Within ML-r2SCAN+U, Mn6Y2O9 (space group P-31m) is found to have a rigidity modulus of 55 GPa.
Cr2SeSO6F2 (space group P-1) was studied in ML-r2SCAN+U, where its E_f equals -1.9 eV per atom.
Within ML-HSE06 hybrid DFT, YVMoO6 (space group P-31c) is found to have a predicted bandgap of 1.7 eV.
Within ML-r2SCAN meta-GGA, a (110) slab of Zn2V2O7 (space group P21/c) is found to have a valence band maximum below the vacuum level of 7.9 eV.
Within ML-r2SCAN+rVV10, the (1-10) surface of SnSeO4 (space group P-1) (from the bulk band edges) is found to have a valence band maximum below the vacuum level of 7.3 eV.
Within ML-RPBE, a (116) slab of Hg2TcO4 (space group I-42m) is found to have a DFT-RPBE adsorption energy E_ads of S of 0.6 eV.
the amorphous HfO2–Nb3Zr interface, interfacial oxygen 2 nm⁻² was studied in ML-r2SCAN meta-GGA (remark: a learned potential made the glass), where its W_sep (unrelaxed) equals 3.3 J/m2.
Within ML-r2SCAN meta-GGA, KSm3F10 (space group Fm-3m) (at 300 K) is found to have a lattice thermal conductivity κl in the absence of isotopic disorder of 2.6 W/m·K.
the Pt(111)–Mo-terminated A15-structured Mo3Si(110) interface was studied in ML-r2SCAN+rVV10 (remark: this method failed a lab check), where its work of separation equals 5.2 J/m2.
A (100) slab of ordered BaSiAs1.5P0.5 (space group C2) was studied in ML-r2SCAN meta-GGA, where its surface energy per unit area equals 0.6 J/m2.
Y2ScS3 (space group P-3m1) was studied in ML-r2SCAN meta-GGA, where its compression modulus equals 102 GPa.
TiNb7 (space group I4/mmm) was studied in ML-DFT (PBEsol), where its predicted bandgap equals 0.0 eV.
Within ML-r2SCAN meta-GGA, PbCu2O3 (space group Cmme) is found to have an E_f of -0.9 eV per atom.
NaHf9Hg3Te3C4 (space group P21/m) was studied in ML-r2SCAN meta-GGA, where its compression modulus equals 85 GPa.
MnCr3PO8 (space group Imm2) was studied in ML-r2SCAN+U (remark: without LO-TO splitting), where its top zone-centre optical mode equals 961 cm⁻¹.
the TiSe2–1L WSe2 interface was studied in ML-r2SCAN+rVV10, where its Wad (unrelaxed) equals 0.3 J/m2.
Within ML-r2SCAN with hybrid band edges, the amorphous Be0.8Er0.2O1.1/1L MoS2 interface (remark: a learned potential made the glass; this method failed a lab check; 4f levels left out) is found to have a conduction band offset (CBO, Be0.8Er0.2O1.1 relative to MoS2) of 3.7 eV.
C13H12BrNO3Nb (space group P-1) was studied in ML-r2SCAN+rVV10, where its effective mass of electrons equals 10 m0.
Interstitial Ag in GeSi7O16 (space group P3121) was studied in an ML model of the study of a defect (r2SCAN, against HSE06's band edges, with one trapped carrier's self-interaction removed) (remark: further charges may be stable), where its defect formation energy at mid-gap under the most favorable growth conditions equals 2.0 eV.
a NaTa0.5Sb0.5O3/NaSbO3 heterostructure, (001) orientation, at the in-plane lattice constant of BaTiO3 was studied in an ML model of a dielectric-dependent hybrid + SOC (remark: this method failed a lab check), where its conduction band offset Ec(NaSbO3) − Ec(NaTa0.5Sb0.5O3) equals -2.1 eV.
Within ML-r2SCAN+rVV10 with HSE06 band edges, a Nb vacancy (VNb) in NbSCl3 (space group P2/c) (remark: further charges may be stable) is found to have a trap level Et − Ev (0/1−) of 0.9 eV.
Within ML-RPBE, a (101) slab of TlCuSe2 (space group I-42d) is found to have a DFT-RPBE adsorption energy E_ads of S of 0.7 eV.
Within ML-HSE06 hybrid DFT, substitutional Er on the K site (ErK) in K4SnO4 (space group P-1) (remark: further charges may be stable; 4f levels left out) is found to have a trap level Et − Ev (1+/0) of 3.6 eV.
Within ML-r2SCAN+rVV10, the Co(0001)–C40-structured TaSi2(0001) interface (remark: this method failed a lab check) is found to have a work of separation of 4.7 J/m2.
A (0001) slab of LaVNi2Sn2Au3 (space group P312) was studied in ML-r2SCAN meta-GGA, where its E_vac − EF equals 3.4 eV.
Na2H7P3O9 (space group P-1) was studied in ML-r2SCAN meta-GGA, where its effective mass of electrons equals 4 m0.
the Ti(11-20)–1L h-BN interface was studied in ML-r2SCAN+rVV10, where its Wad (unrelaxed) equals 1.4 J/m2.
Within ML-RPBE, a (001) slab of In36GaLa35C (space group Cm) is found to have a DFT-RPBE adsorption energy E_ads of H of -0.4 eV.
Cl on Te's site in BaCaTe4 (space group P4/nbm) (in the growth that favours it most) was studied in ML-r2SCAN+rVV10 with HSE06 band edges (remark: further charges may be stable), where its E_form (EF at midgap) equals 1.0 eV.
Fr2CsRhF6 (space group Fm-3m) was studied in ML-r2SCAN meta-GGA, where its E_f equals -2.6 eV per atom.
Within ML-r2SCAN meta-GGA, CeBaGe (space group I4/mmm) is found to have an E_f of -0.6 eV per atom.
Within ML-r2SCAN+rVV10, NbMo2O8F (space group P21/m) is found to have a compression modulus of 60 GPa.